Estimates, from a fitted model

The ML-estimated E_g of HoBrO (room temperature) is 5.4 eV. The ML-estimated E_g of KAu(ClO3)4 (room temperature) is 3.0 eV. The ML-estimated E_g of Sr0.97Eu0.03CaSb (room temperature) is 0.31 eV. The ML-estimated E_g of Zn4.65GaSn0.35O7 (room temperature) is 3.0 eV.